# Learned estimates of DFT results for real and hypothetical materials

AuN2Se (space group P-1) by ML-DFT-HSE06 → estimated energy band gap 2.0 eV
Ba3LaBiS6 (space group R-3c) by ML-HSEsol → estimated energy band gap 2.8 eV
Zr2Mg2NiCuBi4 (space group P3m1) by ML-HSE06+D3 → estimated energy band gap 0.0 eV
Sc3WO6 (space group R32) by ML-DFT-HSE06 → estimated energy band gap 2.3 eV
TaVO3F4 (space group P3m1) by ML-DFT-HSE06 → estimated energy band gap 4.4 eV
CaCd4Se5 (space group I4/mmm) by ML-DFT-HSE06 → estimated energy band gap 0.7 eV
K21Na3Ga8Te24 (space group P2_1/c) by ML-DFT-HSE06 → estimated energy band gap 2.4 eV
MnNi(PO4)2 (space group P3m1) by ML-DFT-HSE06 → estimated energy band gap 1.7 eV
CaZn7P32O32 (space group R3) by ML-DFT-HSE06 → estimated energy band gap 2.3 eV
AcLaZr2W2O13 (space group C2/c) by ML-DFT-HSE06 → estimated energy band gap 5.1 eV
Cd2AlSbTe2 (space group Pmn2_1) by ML-DD-r²SCANH with spin-orbit coupling → estimated energy band gap 1.6 eV
Ra2(O2)F6 (space group P-1) by ML-DFT-HSE06 → estimated energy band gap 2.7 eV
In2ONF (space group Ibca) by ML-DFT-HSE06 → estimated energy band gap 1.6 eV
TiNb15 (space group Pm-3m) by ML-HSE06 with spin-orbit coupling → estimated energy band gap 0.0 eV
InAsS3 (space group P21) by ML-G0W0 with spin-orbit coupling → estimated energy band gap 2.3 eV
K2ZnInS4 (space group Pmn21) by ML-GW (G₀W₀@r²SCAN) → estimated energy band gap 2.6 eV